These calculated values have been blurred a little, so none is exact

compound	symmetry	case	functional	remark	result
zinc-blende CdTe	F-43m	vacancy of Cd next to a vacancy of Cd	approximate hybrid DFT (HSE06)	v_Cd–v_Cd can rearrange into a lower defect	binding energy E_b (v_Cd (q = -2) + v_Cd (q = 0) ⇌ (v_Cd-v_Cd) (q = -2), positive = bound) 0.95 eV
4H-SiC	P63mc	O on C's site next to S on C's site	approximate hybrid DFT (HSE06)	-	binding energy E_b (O_C (q = 0) + S_C (q = +2) ⇌ (O_C-S_C) (q = +2), positive = bound) 0.97 eV
wurtzite gallium nitride	P6₃mc, no. 186	v_Ga-Ca_Ga associate	approximate hybrid DFT (HSE06)	the host may rearrange around Ca_Ga–v_Ga(-1); Ca_Ga–v_Ga can rearrange into a lower defect	binding energy E_b (Ca_Ga (q = -1) + v_Ga (q = 0) ⇌ (Ca_Ga-v_Ga) (q = -1), positive = bound) 0.94 eV
IGZO	P2/m, no. 10	Sn_In-Mg_Zn associate, ordered alloy	approximate hybrid DFT (HSE06)	-	binding energy E_b (Fermi level in the middle of the gap, positive = bound) -0.09 eV
β-gallium oxide	-	Mg_Ga-C_O associate	approximate hybrid DFT (HSE06)	-	binding energy E_b (C_O (q = 0) + Mg_Ga (q = -1) ⇌ (C_O-Mg_Ga) (q = -1), positive = bound) -0.87 eV
α-alumina	R-3c, no. 167	Hf_Al-F_O associate	approximate hybrid DFT (HSE06)	-	binding energy E_b (F_O (q = +1) + Hf_Al (q = +1) ⇌ (F_O-Hf_Al) (q = +2), positive = bound) -0.64 eV
2H-MoS2	P63/mmc	Nb on Mo's site next to interstitial H	approximate hybrid DFT (HSE06)	-	binding energy E_b (Nb_Mo (q = -1) + Hᵢ (q = +1) ⇌ (Nb_Mo-Hᵢ) (q = 0), positive = bound) 0.58 eV
zinc blende Si₀.₅Ge₀.₅	F-43m, no. 216	Oᵢ-Hᵢ associate, ordered alloy	approximate hybrid DFT (HSE06)	-	binding energy E_b (Hᵢ (q = +1) + Oᵢ (q = 0) ⇌ (Hᵢ-Oᵢ) (q = +1), positive = bound) 0.65 eV